Properties predicted by machine learning for possibly hypothetical materials (not simulated directly)

monoclinic Li16Nb2SeN8 in #15
functional: ML-hybrid DFT (HSE06)
optical anisotropy Δn: 0.034

La2MgNiO6 in R-3
functional: ML-hybrid DFT (HSE06)
optical anisotropy Δn: 0.026

tetragonal Ba2Sr2Sb2O in #139
functional: ML-r²SCAN and r²SCAN+rVV10
optical anisotropy Δn: 0.182

orthorhombic SrCuBiSe3 in #63
functional: ML-hybrid DFT (HSE06)
optical anisotropy Δn: 0.415

monoclinic Ag2Cr3Pt4Ge3O24 in #5
functional: ML-r²SCAN, of the electrons alone, at long wavelengths
optical anisotropy Δn: 0.760

triclinic In4Fe5Sn3Te20 in #1
functional: ML-r²SCAN and r²SCAN+rVV10
optical anisotropy Δn: 0.304

monoclinic K2Ca(TeO3)2 in #8
functional: ML-hybrid DFT (HSE06)
optical anisotropy Δn: 0.149

cubic Sr7CaSn8F48 in #225
functional: ML-DFT (r2SCAN)
optical anisotropy Δn: 0.000

monoclinic Li2CO3 in #12
functional: ML-r²SCAN and r²SCAN+rVV10
optical anisotropy Δn: 0.192

GdRbOSe in P4/nmm
functional: ML-hybrid DFT (HSE06)
optical anisotropy Δn: 0.157

tetragonal Na2MgHfO4 in #82
functional: ML-r²SCAN, of the electrons alone, at long wavelengths
optical anisotropy Δn: 0.018

tetragonal LaAlV2O8 in #82
functional: ML-r²SCAN, of the electrons alone, at long wavelengths
optical anisotropy Δn: 0.062

tetragonal Ba2Mg2As2O in #139
functional: ML-r²SCAN and r²SCAN+rVV10
optical anisotropy Δn: 0.220

orthorhombic Sr2Y7Mg3Ga3O20 in #62
functional: ML-hybrid DFT (HSE06)
optical anisotropy Δn: 0.017

monoclinic CuGa3O6 in #14
functional: ML-DFT (r2SCAN)
optical anisotropy Δn: 0.235

olivine-type LiScGeO4
functional: ML-DFT (r2SCAN)
optical anisotropy Δn: 0.053

monoclinic Na3LaS3 in #14
functional: ML-DFT (r2SCAN)
optical anisotropy Δn: 0.058

triclinic Sb2O3 in #2
functional: ML-r²SCAN and r²SCAN+rVV10
optical anisotropy Δn: 0.147

monoclinic CsHTe2O6F2 in #15
functional: ML-hybrid DFT (HSE06)
optical anisotropy Δn: 0.135

Ba2TiFe2WO9 in C2/c
functional: ML-hybrid DFT (HSE06)
optical anisotropy Δn: 0.088

monoclinic Si2H6N4CsO4P in #10
functional: ML-hybrid DFT (HSE06)
optical anisotropy Δn: 0.046

LaLiW2O8 in P-3m1
functional: ML-HSE06, of the electrons alone, at long wavelengths
optical anisotropy Δn: 0.051

trigonal SrCrPdO6 in #163
functional: ML-r²SCAN and HSE06
optical anisotropy Δn: 0.972

Li2Ga2Se3Te in C2/m
functional: ML-DFT (r2SCAN)
optical anisotropy Δn: 0.124